Surrogate-model predictions for known or invented materials (not calculations).

With ML-r²SCAN+rVV10, we obtain for C$_{16}$H$_{18}$Br$_{2}$N$_{2}$Zn [P2$_{1}$/m, No. 11] a valence-band hole effective mass of 5 m0.
Calculations on RbF (100)/tetragonal Nd$_{2}$O$_{2}$Se (101), lattice match 2 with ML-r²SCAN+rVV10 with HSE06 band edges (remark: 4f levels left out) yield a VBM of RbF relative to Nd$_{2}$O$_{2}$Se of -4.6 eV.
With ML-r2SCAN meta-GGA, we obtain for a-W$_{4}$Ge (remark: a learned potential made the glass; the modulus is about 15% above a fully relaxed glass's) a modulus of elasticity in tension of 193 GPa.
Calculations on K$_{7}$Na$_{3}$Tl$_{3}$InCl$_{14}$ [P$\bar{1}$, No. 2] with ML-r2SCAN meta-GGA yield an ε$_{∞}$ (r2SCAN) of 2.8.
Calculations on a-SiO$_{2}$/a-HfO$_{2}$ (oxide layer: 50% Mg + 50% Sc) with ML-r2SCAN meta-GGA (remark: a learned potential made the glass; this method failed a lab check; the HfO2 is largely crystalline) yield a ΔV$_{T}$ of -0.26 V.
Calculations on the Y$_{3}$MgSc$_{4}$Os$_{4}$ (0 1 0) surface [C2/m, No. 12] with ML-DFT (PBEsol) yield a surface formation energy of 1.4 J/m2.
With ML-r2SCAN meta-GGA, we obtain for Ba$_{4}$Be$_{3}$ [R$\bar{3}$m, No. 166] an intrinsic resistivity at 300 K of 96 μΩ·cm.
With ML-r²SCAN+rVV10, we obtain for Nb$_{8}$Sn$_{3}$W$_{6}$ [P$\bar{6}$m2, No. 187] a modulus of rigidity of 79 GPa.
With ML-r²SCAN+rVV10, we obtain for bilayer YCl$_{3}$ (remark: this method failed a lab check) a work of adhesion (W$_{ad}$) of 0.15 J/m2.
With ML-r²SCAN+rVV10 with HSE06 band edges, we obtain for Cmcm SnSe(010) on P-4m2 AlInP2(001) [zincblende (100)] a VBM of SnSe relative to AlInP$_{2}$ of 0.4 eV.
With ML-r²SCAN+rVV10, we obtain for SnS$_{2}$ (0001) on top of La$_{2}$Zr$_{2}$O$_{7}$ (110) (remark: this method failed a lab check) an ideal work of separation (W$_{sep}$) of 0.3 J/m2.
Calculations on Fe$_{11}$CuZr$_{4}$Nb$_{4}$Te$_{8}$O$_{48}$ [P1, No. 1] with ML-r²SCANh yield a predicted band gap E$_{g}$ of 1.3 eV.
Calculations on FeBrF4 [I-4] with ML-r²SCAN+U+rVV10 yield a formation enthalpy of -1.7 eV atom⁻¹.
Calculations on an antimony substitutional on tin in MgHgSn$_{2}$As$_{4}$ [I$\bar{4}$, No. 82] (in the growth limit that most favours this defect) with ML-r²SCAN+rVV10 with HSE06 band edges (remark: further charges may be stable) yield a formation energy with the Fermi level at midgap of 0.4 eV.
With ML-r2SCAN meta-GGA, we obtain for the (111) surface of TlSnCuAs2S5 [P-1] an ionisation energy of 5.0 eV.
With ML-r2SCAN meta-GGA, we obtain for Se as a dilute alloying solute in gold [P6$_{3}$/mmc, No. 194] a solution energy E$_{sol}$ (elemental solute reference) of 1.0 eV.
With ML-r²SCAN+U, we obtain for RbBa$_{2}$NpO$_{5}$ [Immm, No. 71] a formation enthalpy of -3.0 eV atom⁻¹.
With ML-HSE06 hybrid DFT, we obtain for the BaScON (2 3 1) surface [Pmmn, No. 59] (from the bulk band edges) an ionisation energy of 3.0 eV.
Calculations on melt-quenched amorphous Y–Hf–Si–O–N (25.8 at.% Y, 9.6 at.% Hf, 3.1 at.% Si, 56.6 at.% O and 4.9 at.% N) with ML-r²SCAN+rVV10 (remark: a learned potential made the glass) yield a density ρ of 6.1 g cm⁻³.
With ML-r2SCAN meta-GGA, we obtain for a neutral Ru vacancy in Y4Ru3Zn [P4/mmm] (Ru-rich) a defect formation energy of 0.6 eV.
Calculations on a phosphorus substitutional on antimony in titanium cobalt antimonide [F$\bar{4}$3m, No. 216] (in the growth limit that most favours this defect) with ML-r²SCAN with HSE06 band edges (remark: further charges may be stable) yield a formation energy with the Fermi level at midgap of 0.7 eV.
With ML-r²SCAN with HSE06 band edges, we obtain for a manganese-on-oxygen antisite defect in calcium manganese oxide [Cmcm, No. 63] (remark: further charges may be stable) a (0/−1) acceptor level above the valence band of 2.2 eV.
With ML-r2SCAN meta-GGA, we obtain for the HgCdTe$_{2}$ (1 0 1) surface [Pbam, No. 55] a surface formation energy of 0.1 J/m2.
Calculations on Sr2MgAl7 [Immm] with ML-r2SCAN meta-GGA yield an unscreened plasma frequency of 3.8 eV.
With ML-HSE06 hybrid DFT, we obtain for Cs$_{2}$Zr$_{4}$O$_{9}$ [C2/m, No. 12] a high-frequency dielectric constant ε$_{∞}$ of 3.4.
Calculations on HgGa$_{4}$O$_{7}$ [Fmm2, No. 42] (absolute temperature 300 K) with ML-r2SCAN meta-GGA yield a κ$_{L}$ (isotopically pure) of 2.0 W/mK.
With ML-r²SCAN+rVV10, we obtain for Ca (111)/LaScO$_{3}$ (001) (remark: this method failed a lab check) a separation work of 1.2 J/m2.
With ML-HSE06 hybrid DFT, we obtain for amorphous La61Ta27Sb12 oxide (remark: a learned potential made the glass) a predicted band gap including tail states of 4.9 eV.
With ML-r²SCAN and r²SCAN+rVV10, we obtain for Cs4Bi2ZnCl12 [R-3m] a static dielectric constant ε$_{0}$ of 8.
With ML-r2SCAN meta-GGA, we obtain for Co$_{15}$Ge [Cmmm, No. 65] an unscreened plasma frequency of 5.1 eV.
Calculations on FrCs$_{2}$V$_{3}$Hg$_{6}$Br$_{24}$ [P2$_{1}$/m, No. 11] with ML-r²SCAN+rVV10 yield a valence-band hole effective mass of 13 m0.
Calculations on diffusion of interstitial lanthanum in LaAu [P6$_{3}$/mmc, No. 194] (path: the easiest) with ML-r²SCAN+rVV10 on a learned potential's paths yield a diffusion barrier of 0.6 eV.